Estimates for ideal, clean interfaces

{"formula": "RbDyO2(0001) on top of LaYO3(110)", "xc": "estimated r2SCAN+rVV10", "work of separation [J/m²]": 0.73}
{"formula": "HoRh(110) on top of TiAl3(101)", "xc": "estimated r2SCAN+rVV10", "work of separation [J/m²]": 3.07}
{"formula": "Ni3Sn4(100) on top of YSe(100)", "xc": "estimated r2SCAN+rVV10", "work of separation [J/m²]": 1.92}
{"formula": "Gd2BiO2(001) on top of PdGa(110)", "xc": "estimated r2SCAN+rVV10", "work of separation [J/m²]": 2.54}
{"formula": "BeS(110) on top of ScTaO4(010)", "xc": "estimated r2SCAN+rVV10", "work of separation [J/m²]": 0.56}
{"formula": "I4/mcm Ta2Ni(211) on P-3m1 PtSe2(0001)", "xc": "estimated r2SCAN+rVV10", "work of separation [J/m²]": 2.15}
{"formula": "ZrRu(110) on top of NiS(10-11)", "xc": "estimated r2SCAN+rVV10", "work of separation [J/m²]": 3.1}
{"formula": "ThN(100) on top of ZrC(100)", "xc": "estimated r2SCAN+rVV10", "work of separation [J/m²]": 1.87}